Machine-learning estimates, not calculations

compound & functional & separation work [J m⁻²] \\
\hline
face-centered cubic Ac(111)/trigonal Sb$_{2}$Te(0001) junction & ML-predicted r²SCAN+rVV10 & 1.34 \\
B32 LiGa(110)/marcasite-type NiSb$_{2}$(101) junction & ML-predicted r²SCAN+rVV10 & 1.25 \\
tetragonal Si$_{3}$Ge(210) [diamond structure (310)]/orthorhombic MgB$_{4}$(001) junction & ML-predicted r²SCAN+rVV10 & 2.37 \\
orthorhombic PtGe$_{2}$(101)/cubic ZrN(100) junction & ML-predicted r²SCAN+rVV10 & 2.19 \\